ML-DFT-r2SCAN gives an ordered Ca0.8Sr0.2S(001) slab (Immm) a surface energy γ of 0.6 J/m2. ML-DFT-r2SCAN gives an ordered In0.2Al0.8Sb(010) slab (Imm2) a surface energy γ of 0.6 J/m2.